Surrogate-model predictions

baddeleyite-type HfO2, nearest-neighbour configuration of an extra Be atom between lattice sites and Y at a site normally held by Hf
functional: estimated HSE06
binding energy (positive if they attract) (between neutral defects): 3.81 eV

4H-SiC (P63mc), substitutional C on the Si site immediately neighbouring In occupying one Si site
functional: ML-estimated HSE06
binding energy (positive if they attract) (between neutral defects): 0.52 eV

beta-Ga2O3, 1NN complex of Mn occupying one Ga site with Be on the Ga sublattice
functional: surrogate HSE06
binding energy (Fermi level at mid-gap): 0.18 eV

wurtzite ZnO (P63mc), Al on Zn's site next to Nb on Zn's site
functional: ML-estimated HSE06
binding energy, neutral complex from neutral partners: -0.5 eV

zinc-blende BN, S on N's site next to interstitial Cu
functional: ML-HSE06
binding energy at E_F = the conduction band's bottom: 1.45 eV

α-Al2O3, complex of the W_Al substitutional defect and the C-on-Al substitution at nearest-neighbour separation
functional: surrogate HSE06
complex binding energy with E_F at mid-gap: 0.89 eV

InGaZnO4 (P2/m), Sn on the Ga sublattice directly beside Na on the Ga sublattice, an ordered alloy
functional: ML-HSE06
reaction energy gain for Na_Ga(0) + Sn_Ga(+1) → Na_Ga–Sn_Ga(+1): 0.24 eV

monoclinic ZrO2, nearest-neighbour pair of a single C interstitial and N substituting for O
functional: ML-HSE06
binding energy of the pair in charge state +3: 2.5 eV

bixbyite Sc2O3, complex of an Al atom occupying a Sc site and Ti in place of one Sc atom
functional: ML-estimated HSE06
binding energy in the neutral charge state: 0.07 eV

bixbyite In2O3, C occupying one O site paired with Sc occupying one In site at nearest-neighbour distance
functional: ML-predicted HSE06
fixed-charge binding energy for C_O(+4) + Sc_In(0) → C_O–Sc_In(+4): 0.16 eV

zircon, ZrSiO4, As_Zr-B_Zr pair
functional: ML-predicted HSE06
fixed-charge binding energy (q = +2): 0.29 eV

rutile TiO2 (P42/mnm), Mg on the Ti sublattice directly beside the Re-on-Ti substitution
functional: ML-HSE06
binding energy of the -2 complex: 0.14 eV